Formula	Symmetry	Theory	Cohesive energy [eV/atom]
NaGaTaN3	P63mc	ML-r2SCAN	5.2
Sn4Zr3Ba2	#14	ML-r2SCAN	4.4
Ge5B4	#115	ML-r2SCAN	4.7
Cu2TeCl2	#146	ML-r2SCAN+rVV10	3.1
ZnPdSr2	#38	ML-r2SCAN	2.7
Ga18Np5Sb5Te12	#1	ML-r2SCAN+rVV10	3.6
Ni4ZrP3	#123	ML-r2SCAN	5.1
La3BiS3	R3c	ML-r2SCAN+rVV10	5.6
Ga2Ag2Te3Se	#5	ML-r2SCAN+rVV10	3.2
K3YAc2Te6	C2/m	ML-r2SCAN+rVV10	4.2
Cu6Sn2Pd35Pt36	Pm	ML-r2SCAN	4.9
Ga2PdPt9	#123	ML-r2SCAN	5.4
Ag3In5Tl2Se6S4	#2	ML-r2SCAN+rVV10	3.4
Cu6PdNi5	#71	ML-r2SCAN	4.2
AuLaMgTe2Se	#2	ML-r2SCAN+rVV10	4.1
Li3Ta4MoAsC6	P-6m2	ML-r2SCAN	6.5
Zn6Sb3IBr2	C2/m	ML-r2SCAN+rVV10	2.2
SnInHf6B8	#65	ML-r2SCAN	6.7
Ag2TiPdO5	Pm	ML-r2SCAN	4.5
TiErSb	#139	ML-r2SCAN	4.7
Mn3BaGe8Si3P2	#164	ML-r2SCAN	4.0
Zr2CdLi4Te3S4	#5	ML-r2SCAN+rVV10	4.2
MgSeO3	Pm	ML-r2SCAN	4.3
Ca2PuO10As2	#12	ML-r2SCAN	5.1